Machine-learning estimates, not calculations

Calculations on I41md TaAs(101) on P63/mmc Zn(0001) with ML-r²SCAN+rVV10 yield a work of interfacial separation of 1.7 J/m2.
With ML-r²SCAN+rVV10, we obtain for hcp Os(0001) covered by α2-Ti3Al(0001) a work of interfacial separation of 5.6 J/m2.
Calculations on Cu3Au(111) bonded to ZrN(110) with ML-r²SCAN+rVV10 (remark: this method has passed no lab check, and failed one on pairs that react) yield a work of separation (WoS) of 2.8 J/m2.
Calculations on Ga(010) bonded to WB(110) with ML-r²SCAN+rVV10 (remark: this method has passed no lab check, and failed one on pairs that react) yield a work of separation (WoS) of 2.4 J/m2.
Calculations on hexagonal Zr(0001) covered by hexagonal NbAu2(10-10) with ML-r²SCAN+rVV10 yield a work of interfacial separation of 4.8 J/m2.
With ML-r²SCAN+rVV10, we obtain for cubic TiC(100) covered by tetragonal NbPd3(001) a work of interfacial separation of 3.3 J/m2.
Calculations on TiSi2(021) (Cmcm) covered by cubic TbHg(100) with ML-r²SCAN+rVV10 yield a work of interfacial separation of 3 J/m2.
Calculations on ferroelectric orthorhombic HfO2(110) covered by CsCl-type HoHg(110) with ML-r²SCAN+rVV10 (remark: this method failed a lab check: work of separation) yield a work of interfacial separation of 2.6 J/m2.
Calculations on rhombohedral RbTmS2(10-14) covered by fcc Al(110) with ML-r²SCAN+rVV10 (remark: this method failed a lab check: work of separation) yield a work of interfacial separation of 0.8 J/m2.
With ML-r²SCAN+rVV10, we obtain for Cmcm TiSi2(010) on F-43m ZnSe(100) (remark: this method failed a lab check: work of separation) a work of interfacial separation of 1.4 J/m2.
With ML-r²SCAN+rVV10, we obtain for tetragonal CrO2(110) covered by trigonal Ag2F(10-10) a work of interfacial separation of 1.6 J/m2.
Calculations on CuAu(101) on TiO2-ended SrTiO3(001) (cubic perovskite structure) with ML-r²SCAN+rVV10 (remark: this method failed a lab check: a work of adhesion's change between two substrates) yield a work of separation (WoS) of 1.1 J/m2.